Formula  Functional  Remark  Result
In0.5Ga0.5Sb/Zn0.125Cd0.8125Mg0.0625Se interface on InP(001)  ML-HSE06 + spin-orbit coupling  this method failed a lab check  CBO (Zn0.125Cd0.8125Mg0.0625Se relative to In0.5Ga0.5Sb) -0.5 eV
Hg0.3125Zn0.4375Cd0.25S/InP interface on InP(001)  ML-HSE06 + spin-orbit coupling  this method failed a lab check  CBO (InP relative to Hg0.3125Zn0.4375Cd0.25S) 0.3 eV